Learned estimates of DFT results for real and hypothetical materials (not calculations)

With ML-r²SCAN, we obtain for Ni3Zr on amorphous SiO2 (remark: a learned potential made the glass; this method failed a lab check) an effective workfunction Φ_eff of 4.0 eV.
Calculations on a Ni3Al gate electrode on a-HfO2 with ML-r²SCAN (remark: a learned potential made the glass; this method failed a lab check) yield an effective workfunction Φ_eff of 4.1 eV.
Calculations on a crystalline TcW gate electrode on a-HfO2 with ML-r²SCAN (remark: a learned potential made the glass; this method failed a lab check) yield an effective workfunction Φ_eff of 4.1 eV.
Calculations on a Lu3Co gate electrode on a-HfSiO4 with ML-r²SCAN (remark: a learned potential made the glass; this method failed a lab check) yield an effective workfunction Φ_eff of 3.7 eV.
With ML-r²SCAN, we obtain for crystalline Pt3Co on amorphous HfO2 (remark: a learned potential made the glass; this method failed a lab check) an effective workfunction Φ_eff of 5.2 eV.
With ML-r²SCAN, we obtain for a Mo3Y gate electrode on a-HfSiO4 (remark: a learned potential made the glass; this method failed a lab check) an effective workfunction Φ_eff of 3.7 eV.
With ML-r²SCAN, we obtain for a largely disordered Pt3Sr gate electrode on a-HfO2, with 4.5 interfacial O atoms per nm² (remark: a learned potential made the glass; this method failed a lab check) an effective workfunction Φ_eff of 5.0 eV.
Calculations on a W3V gate electrode on a-ZrO2 with ML-r²SCAN (remark: a learned potential made the glass; this method failed a lab check) yield an effective workfunction Φ_eff of 4.0 eV.
With ML-r²SCAN, we obtain for an Ir3Ga gate electrode on a-HfO2 (remark: a learned potential made the glass; this method failed a lab check) an effective workfunction Φ_eff of 4.5 eV.
Calculations on largely disordered Lu3Y on amorphous ZrO2 with 2 O/nm² between them with ML-r²SCAN (remark: a learned potential made the glass; this method failed a lab check) yield an effective workfunction Φ_eff of 3.5 eV.
With ML-r²SCAN, we obtain for an Al3Ca gate electrode on a-HfO2, with 4.5 interfacial O atoms per nm² (remark: a learned potential made the glass; this method failed a lab check) an effective workfunction Φ_eff of 3.4 eV.
Calculations on a Ca3Si gate electrode on a-HfO2 with ML-r²SCAN (remark: a learned potential made the glass; this method failed a lab check) yield an effective workfunction Φ_eff of 3.2 eV.
With ML-r²SCAN, we obtain for a RuW gate electrode on a-HfSiO4 (remark: a learned potential made the glass; this method failed a lab check) an effective workfunction Φ_eff of 4.4 eV.
Calculations on a RuSc gate electrode on a-HfO2 with ML-r²SCAN (remark: a learned potential made the glass; this method failed a lab check) yield an effective workfunction Φ_eff of 3.5 eV.
Calculations on a crystalline Zr3Hf gate electrode on a-SiO2 with ML-r²SCAN (remark: a learned potential made the glass; this method failed a lab check) yield an effective workfunction Φ_eff of 3.6 eV.
Calculations on a crystalline SrVN2 gate electrode on a-HfO2 with ML-r²SCAN (remark: a learned potential made the glass; this method failed a lab check) yield an effective workfunction Φ_eff of 3.6 eV.